Surrogate-model predictions for materials that may not exist.

a-Zr<sub>73</sub>Fe<sub>13</sub>Ta<sub>14</sub> / ML-r²SCAN (remark: a learned potential made the glass) / mass density: 7.9 g/cm3
amorphous Co85Al15 oxide / ML-r²SCAN+rVV10 (remark: a learned potential made the glass) / mass density: 5.2 g/cm3
amorphous Zr oxynitride with 20% N / ML-r²SCAN+rVV10 (remark: a learned potential made the glass) / mass density: 5.6 g/cm3
amorphous Hf36Al29Zr25Si10 oxide / ML-r²SCAN+rVV10 (remark: a learned potential made the glass) / mass density: 6.2 g/cm3
non-crystalline 76HfO<sub>2</sub>–13SrO–11TiO<sub>2</sub> (mol%) / ML-r²SCAN+rVV10 (remark: a learned potential made the glass) / mass density: 8.2 g/cm3
non-crystalline 83.5Al<sub>2</sub>O<sub>3</sub>–7.8La<sub>2</sub>O<sub>3</sub>–2.9Ta<sub>2</sub>O<sub>5</sub>–5.8HfO<sub>2</sub> (mol%) / ML-r²SCAN+rVV10 (remark: a learned potential made the glass) / mass density: 4.0 g/cm3
non-crystalline 66WO<sub>3</sub>–34SrO (mol%) / ML-r²SCAN+rVV10 (remark: a learned potential made the glass) / mass density: 5.6 g/cm3
amorphous Si59Zn26Al15 oxynitride with 14% N / ML-r²SCAN+rVV10 (remark: a learned potential made the glass) / mass density: 3.1 g/cm3
non-crystalline Ge<sub>0.58</sub>Y<sub>0.42</sub>O<sub>1.258</sub>N<sub>0.355</sub> / ML-r²SCAN+rVV10 (remark: a learned potential made the glass) / mass density: 5.0 g/cm3
amorphous Zn75W17Ge8 oxide / ML-r²SCAN+rVV10 (remark: a learned potential made the glass) / mass density: 5.9 g/cm3
amorphous Ag26Te34Se40 / ML-r²SCAN+rVV10 (remark: a learned potential made the glass) / mass density: 6.3 g/cm3
non-crystalline Si<sub>0.62</sub>Ca<sub>0.38</sub>O<sub>0.334</sub>N<sub>0.858</sub> / ML-r²SCAN+rVV10 (remark: a learned potential made the glass) / mass density: 2.9 g/cm3